Calculated results with some random noise added

{"formula": "monoclinic hafnia", "case": "C(O)-Li(i) pair", "xc": "approximate HSE06 hybrid DFT", "binding energy (positive if they attract) (C_O(-2) + Li_i(+1) → C_O–Li_i(-1)) [eV]": 0.98}
{"formula": "aluminum (Al)", "sg": "Fm-3m", "case": "V(Al)-mediated W(Al) diffusion, fcc", "xc": "approximate r2SCAN meta-GGA", "migration barrier (in all three dimensions) [eV]": 2.51}
{"formula": "IGZO (InGaZnO4)", "sg": "P2/m", "case": "Li(Zn)-F(i) pair, an ordered alloy", "xc": "approximate HSE06 hybrid DFT", "remark": "Li_Zn–F_i can rearrange into a lower defect", "transition level above valence band (-1/-2) [eV]": 2.06}
{"formula": "beta-silicon nitride", "case": "Ge(Si)-Ge(Si) pair", "xc": "approximate HSE06 hybrid DFT", "binding energy (positive if they attract) (Ge_Si(-2) + Ge_Si(0) → Ge_Si–Ge_Si(-2)) [eV]": 0.6}
{"formula": "zinc-blende GaSb", "sg": "F-43m", "case": "vacancy of Ga next to interstitial H", "xc": "approximate HSE06 hybrid DFT", "transition level above valence band (-1/-2) [eV]": 0.02}
{"formula": "germania (GeO2)", "sg": "P42/mnm", "case": "V(Ge)-mediated Ta(Ge) diffusion, rutile, triply negative", "xc": "approximate r2SCAN meta-GGA", "migration barrier (along [0 0 1]) [eV]": 4.17}
{"formula": "m-zirconium dioxide", "case": "C(O)-Ca(Zr) pair", "xc": "approximate HSE06 hybrid DFT", "remark": "the host may rearrange around C_O–Ca_Zr(+2); the host may rearrange around C_O(+4)", "binding energy (positive if they attract) (C_O(+4) + Ca_Zr(-2) → C_O–Ca_Zr(+2)) [eV]": 2.29}
{"formula": "ordered Hf0.5Zr0.5O2", "sg": "Pc", "case": "La(Hf)-W(Hf) pair, an ordered alloy", "xc": "approximate HSE06 hybrid DFT", "transition level above valence band (-1/-2) [eV]": 4.75}